formula & symmetry & case & method & heat-capacity-weighted anharmonic linewidth-to-frequency ratio in percent \\
\hline
samarium niobium vanadium oxide (Sm2NbVO8) & P3 & temperature: 300 K & ML-r2SCAN meta-GGA & 3.30 \\
GaGeS & P21/m & at 300 K & ML-r²SCAN+rVV10 & 0.93 \\
Ca2CoO4 & P21/c & at 300 K & ML-r²SCAN+U & 3.00 \\
CoHfAsO6 & P42nm & temperature: 300 K & ML-r²SCAN+U & 1.33 \\
barium manganese oxide (BaMnO2) & P3121 & temperature: 300 K & ML-r²SCAN+U & 3.20 \\
strontium dysprosium silver oxide (SrDyAgO3) & P21/m & temperature: 300 K & ML-r2SCAN meta-GGA & 2.84 \\
K6Si3NiS13 & C2 & temperature: 300 K & ML-r2SCAN meta-GGA & 5.76 \\
Sr2Ca21MgCo7N23 & P63/m & at 300 K & ML-r2SCAN meta-GGA & 2.27 \\
Ba5Re3O15I & P63cm & at 300 K & ML-r2SCAN meta-GGA & 3.86 \\
chromium tungsten fluoride (CrWF6) & R32 & temperature: 300 K & ML-r²SCAN+U & 1.92 \\
KNbTe2 & P63/mmc & at 300 K & ML-r²SCAN+rVV10 & 0.95 \\
sodium neodymium titanium oxide (NaNdTi2O6) & Pmc21 & temperature: 300 K & ML-r2SCAN meta-GGA & 3.56 \\
strontium zinc oxide (SrZnO2) & P3m1 & temperature: 300 K & ML-r2SCAN meta-GGA & 2.78 \\
AuScO2 & R-3m & at 300 K & ML-r2SCAN meta-GGA & 1.50 \\
AlSi3C3N & Pm & temperature: 300 K & ML-r2SCAN meta-GGA & 0.13 \\
sodium barium niobium oxide (NaBa3NbO6) & R-3c & temperature: 300 K & ML-r2SCAN meta-GGA & 3.01 \\